Estimates, from a fitted model

For each compound: ML-estimated lattice constant a [Å]; ML-estimated modulus of rigidity [gigapascals]
BaCu0.6Ag1.4As2 (I4/mmm, no. 139) 4.476, 28
As4Cd3Li2Sn (P-3m1, no. 164) 4.668, 26
OPVY (P4/nmm, no. 129) 3.771, 67
RuSiTb (P4/nmm, no. 129) 4.176, 59
BaNi2As1.8P0.2 (I4/mmm, no. 139) 4.139, 31
CEuPt4 (P6/mmm, no. 191) 5.003, 59
Pb0.5Pt0.5Te (Fm-3m, no. 225) 5.988, 22
AsNaNi (P63/mmc, no. 194) 3.880, 23
Ni0.4Fe0.2Rh0.2Cr0.2 (Fm-3m, no. 225) 3.368, 90
cobalt monofluoride (Pm-3m, no. 221) 3.620, 36
ErGeMn2 (P63/mmc) 5.429, 57
GeSrTa (I4/mmm, no. 139) 4.258, 37
Ce0.27Gd0.73 (R-3m, no. 166) 4.261, 19
Cs0.86Co0.8V1.2F6 (Fd-3m, no. 227) 10.13, 23
PSiTa (P4/nmm, no. 129) 3.457, 120
IrOSmTa (P4/nmm, no. 129) 4.821, 66
Ho2O2Se0.97S0.03 (P-3m1, no. 164) 3.848, 67
FeBr4 (P4/mbm) 7.78, 6.2
CsGa3H6W2O14 (R-3m) 8.19, 26
GaNNd3 (Pm-3m, no. 221) 4.871, 48
Ge4.2P1.8Ni3Pd (R-3m) 5.060, 55
TaSeI (F-43m) 5.427, 22
Ge2MnNd6O14 (P63, no. 173) 9.88, 52
ScSr2Sb2 (P-3m1) 6.76, 27